Predictions of a model fitted to DFT for real and hypothetical materials

Pr₃AlGa₅B₃O₁₈ [P3̄]
functional: ML-DFT (r2SCAN)
ε_s: 17.6

Ca₂MgHg₂MoSe₈ [Aea2]
functional: ML-r2SCAN and r2SCAN+rVV10
ε_s: 13.8

Sr₄In₂Ni₄O₁₃ [P1̄]
functional: ML-r2SCAN+U, with HSE06's ε∞
ε_s: 16.5

SnTeO4 [Pnma]
functional: ML-r2SCAN and HSE06
ε_s: 15.4

BaBe₃S₄ [P4̄3m]
functional: ML-r2SCAN and r2SCAN+rVV10
ε_s: 9.6

Sr₃V₂As₃PO₁₈ [P1̄]
functional: ML-DFT (r2SCAN)
ε_s: 12.7

Li₂WN₂ [P6₃/mmc]
functional: ML-DFT (r2SCAN)
ε_s: 14.2

Co2H9N4NaO3S [P-1]
functional: ML-r2SCAN and r2SCAN+rVV10
ε_s: 5.35